Machine-learned estimates follow: all values approximate what the named method would give, and none is a calculation or measurement. Some random noise has been added.

For the interface segregation energy (lowest-energy interface site minus semiconductor bulk site) of one B atom in place of a host Si atom at an interface site in the V3Sn (relaxed from COD 1540204)/Si(110) stack (remark: an idealized interface), ML-estimated DFT (r2SCAN) yields about -1.14 eV.
Q: What is the ML-estimated DFT (r2SCAN) interfacial segregation energy for substitutional Te on the Si site at the Si(111) face beneath a layer of ScRu (remark: an idealized interface)? A: about -1.8 eV.
ML-estimated DFT (r2SCAN) segregation energy (dopant energy at the best interface site minus that inside the semiconductor) for one Cl atom in an interstitial position sitting between the PtGe2 film and the Si(110) surface (remark: an idealized interface): -4.3 eV.
When substitutional B on the Si site at the interface of a-Hf2La2O7 on Si(100) (remark: an idealized interface; a learned potential made the glass) is treated with ML-estimated DFT (r2SCAN), the dopant segregation energy is about -0.47 eV.
We report the ML-estimated DFT (r2SCAN) bulk-to-interface segregation energy for the Fe_i defect at the interface between Sr and Si(111) (remark: an idealized interface) as about -1.53 eV.
System: one Te atom in place of a host Ge atom in the interfacial region of Ti3Ir/Ge(111) (remark: an idealized interface); functional: ML-estimated DFT (r2SCAN); dopant segregation energy (best interface site relative to the semiconductor interior, negative if the interface is preferred): -2.13 eV.
In this work, the segregation energy (energy change on moving the dopant from inside the semiconductor to its most stable interface site) for an interface between CaPb3 and Si(100) containing a single Se atom replacing Si (remark: an idealized interface) at the ML-estimated DFT (r2SCAN) level is about -2.31 eV.
The ML-estimated DFT (r2SCAN) value of the segregation energy (final minus initial energy as the dopant leaves the semiconductor interior for the best interface site) for Ag at an interstitial site located at the Si(100)/ErAs (rock salt) boundary (remark: an idealized interface) is -3.52 eV.
Within the ML-estimated DFT (r2SCAN) approximation, the segregation energy (dopant energy at the best interface site minus that inside the semiconductor) for one F atom in an interstitial position at the plane of contact between Li and SiGe(100) (remark: an idealized interface) takes the value about -0.3 eV.
As for an extra Sc atom between lattice sites at the buried interface of a-Zr0.6Tm0.4O1.54N0.17-covered Si(100) (remark: an idealized interface; a learned potential made the glass), the interface segregation energy with ML-estimated DFT (r2SCAN) comes out at -8.3 eV.
Based on ML-estimated DFT (r2SCAN), the segregation energy (energy change on moving the dopant from inside the semiconductor to its most stable interface site) for an extra Al atom between lattice sites at the buried interface of VGe2-covered Si(111) (remark: an idealized interface) is estimated at about -3.1 eV.
Estimated segregation energy (final minus initial energy as the dopant leaves the semiconductor interior for the best interface site) for the Ni3B (relaxed from COD 8102955)/SiGe(110) heterointerface hosting an interstitial Ag atom (remark: an idealized interface) (ML-estimated DFT (r2SCAN)): -2.1 eV.
Estimated interface segregation energy for a substitutional C atom in the interfacial region of NbC/Si(100) (remark: an idealized interface) (ML-estimated DFT (r2SCAN)): about -0.9 eV.
